Ag₀.₃₅Pd₀.₆₅ is known to have a room-temperature ML-estimated C12 of 106 GPa.